Approximate values from a learned model for materials that may not exist (not first-principles results)

| Formula | Symmetry | System | Functional | Valence band maximum below the vacuum level [eV] |
|---|---|---|---|---|
| RbMoTcO7 | Pma2 | (010) surface | ML-r2SCAN+U+rVV10 | 7.19 |
| Lu2HfTe5 | C2/c | (11-2) surface | ML-r2SCAN meta-GGA | 5.30 |
| Mg4HgSe5 | R3m | (11-20) surface plane | ML-r2SCAN meta-GGA | 5.94 |
| Mg2Co3CrS8 | R-3m | (10-11) surface plane | ML-r2SCAN meta-GGA | 4.51 |
| GaBP2 | Fddd | (011) surface plane | ML-r2SCAN meta-GGA | 5.23 |
| ZnGaAlAs2S | Imm2 | (010) surface plane | ML-r2SCAN meta-GGA | 5.39 |
| Y2Ti3Mo5O24 | P1 | (111) surface | ML-r2SCAN+rVV10 | 7.70 |
| Ga4Bi2O9 | P-3c1 | (0001) surface plane | ML-r2SCAN meta-GGA | 4.77 |
| Tl3La2YSe6 | C2/m | (31-1) surface plane | ML-r2SCAN+rVV10 | 4.61 |
| LaLu3Te6 | P21/m | (30-1) surface plane | ML-r2SCAN meta-GGA | 5.41 |
| Ra2ZnC2O7 | P-421m | (101) surface plane | ML-r2SCAN meta-GGA | 5.04 |
| OsSi2O6 | P43212 | (001) surface plane | ML-r2SCAN meta-GGA | 6.26 |